Rough figures, taken from calculations and perturbed at random

wurtzite AlN [P6_3mc], titanium dopant on an aluminum site complexed with an yttrium dopant on an aluminum site / approximate HSE06 hybrid DFT / pairing energy (energy cost of separating the pair) for Ti_Al⁰ + Y_Al⁰ ⇌ (Ti_Al–Y_Al)⁰: 0.15 eV